Approximate values from a learned model for real and hypothetical materials

ML-r2SCAN with HSE06 band edges gives a ScNi2/GaSb(110) Schottky contact (remark: this method failed a lab check) a φBp of 0.3 eV.
ML-r2SCAN with HSE06 band edges predicts that a Hf5Ge3/F-terminated diamond(111) Schottky contact (remark: this method failed a lab check) has a φBp of 4.7 eV.
ML-r2SCAN with HSE06 band edges predicts that PdPb2 on AlGaN2(10-10) (remark: this method failed a lab check) has a φBp of 2.1 eV.
ML-r2SCAN with HSE06 band edges predicts that a PtSn4/Si(100) Schottky contact, with Er segregation (remark: this method failed a lab check; 4f levels left out) has a φBp of 0.7 eV.
ML-r2SCAN with HSE06 band edges gives an ErSi/N-terminated diamond(100) Schottky contact (remark: this method failed a lab check; 4f levels left out) a φBp of 1.8 eV.
ML-r2SCAN with HSE06 band edges predicts that Pt3In on GaN(10-10) (remark: this method failed a lab check) has a φBp of 1.7 eV.
ML-r2SCAN with HSE06 band edges gives a Zr3Au/AlGaN2(000-1) Schottky contact (remark: this method failed a lab check) a φBp of 2.9 eV.
ML-r2SCAN with HSE06 band edges gives a Mo3S4/4H-SiC(000-1) Schottky contact (remark: this method failed a lab check) a φBp of 1.5 eV.
ML-r2SCAN with HSE06 band edges gives a Cu3Se2/Si(110) Schottky contact, with H segregation (remark: this method failed a lab check) a φBp of 0.6 eV.
ML-r2SCAN with HSE06 band edges gives a TiZn2/α-Ga2O3(0001) Schottky contact (remark: this method failed a lab check) a φBp of 4.5 eV.
ML-r2SCAN with HSE06 band edges gives TiPt8 on 3C-SiC(110) (remark: this method failed a lab check) a φBp of 1.6 eV.
ML-r2SCAN with HSE06 band edges predicts that a ZrCu5/CdSe(0001) Schottky contact (remark: this method failed a lab check) has a φBp of 1.9 eV.
ML-r2SCAN with HSE06 band edges gives a Sc2Pt/InAs(100) Schottky contact (remark: this method failed a lab check) a φBp of 0.8 eV.
ML-r2SCAN with HSE06 band edges gives NbRh3 on Si(111), with segregated B (remark: this method failed a lab check) a φBp of 0.4 eV.
ML-r2SCAN with HSE06 band edges predicts that a TiCu/GaN(10-10) Schottky contact (remark: this method failed a lab check) has a φBp of 2.6 eV.
ML-r2SCAN with HSE06 band edges gives an InBi/3C-SiC(100) Schottky contact (remark: this method failed a lab check) a φBp of 1.7 eV.
ML-r2SCAN with HSE06 band edges gives a Ca5Si3/3C-SiC(100) Schottky contact (remark: this method failed a lab check) a φBp of 1.7 eV.
ML-r2SCAN with HSE06 band edges predicts that a V3Pd/AlGaSb2(001) Schottky contact (remark: this method failed a lab check) has a φBp of 0.3 eV.
ML-r2SCAN with HSE06 band edges predicts that a WGe2/InAlP2(110) Schottky contact (remark: this method failed a lab check) has a φBp of 1.2 eV.
ML-r2SCAN with HSE06 band edges predicts that a Pd2Ge/Si(111) Schottky contact (remark: this method failed a lab check) has a φBp of 0.5 eV.
ML-r2SCAN with HSE06 band edges gives a Ca2N/H-terminated diamond(111) Schottky contact (remark: this method failed a lab check) a φBp of 1.5 eV.
ML-r2SCAN with HSE06 band edges predicts that HfNi2Ga on 4H-SiC(0001) (remark: this method failed a lab check) has a φBp of 2.0 eV.
ML-r2SCAN with HSE06 band edges gives CaAl2 on GaN(000-1) (remark: this method failed a lab check) a φBp of 2.9 eV.
ML-r2SCAN with HSE06 band edges gives NiAs on BAs(001) (remark: this method failed a lab check) a φBp of 0.4 eV.